Machine-learning estimates for known or invented materials (not first-principles results):

Calculations on triclinic Ge22H32N2O11 (space group P1) with ML-HSE06 yield an estimated electronic band gap of 3.43 eV.